Values estimated by a neural network for real and hypothetical materials (not simulated directly)

At the ML-r2SCAN meta-GGA level, LiH2C5O4 (space group P2) shows a hole effective mass mp* of 8.2 m0.
At the ML-r2SCAN meta-GGA level, Ba2In2Sn5 (space group P4/mmm) shows an intraband plasma frequency of 5.11 eV.
At the ML-r2SCAN+U level, Ba4Cu3SbO12 (space group P1) shows a compression modulus of 88 GPa.
According to ML-r2SCAN meta-GGA, Bi12TiO20 (space group I23) has an electron band mass of 0.77 m0.
At the ML-r2SCAN meta-GGA level, a stack with a mixed oxide of phosphorus (50%) and tellurium (50%) between amorphous SiO2 and amorphous HfO2 (remark: a learned potential made the glass; this method failed a lab check; the HfO2 is largely crystalline) shows a threshold-voltage change (ΔVTH) of -0.854 V.
According to ML-r2SCAN+rVV10, CdC2S4 (space group P21/c) has a heat of formation of -0.09 eV atom⁻¹.
According to ML-r2SCAN meta-GGA, a (10-13)-oriented Y3P2Te surface (space group P-3m1) has a work function Φ of 3.28 eV.
According to ML-r2SCAN with HSE06's shift, 64.3Ta2O5·14.3B2O3·21.4TiO2 glass (remark: a learned potential made the glass; this method failed a lab check) has an estimated Tauc bandgap Eg of 4.53 eV.
At the ML-r2SCAN and r2SCAN+rVV10 level, CsCeSiSe2S2 (space group P212121) shows a high-frequency relative permittivity of 4.47.
According to ML-r2SCAN+rVV10, Cu6ZnSn (space group P21) has a shear modulus μ of 46.6 GPa.
At the ML-r2SCAN meta-GGA level, PdCu6In2 (space group C2/m) shows a shear modulus μ of 34.7 GPa.
According to ML-r2SCAN meta-GGA, Ca2BN2H (space group Pnma) has an electron band mass of 1.23 m0.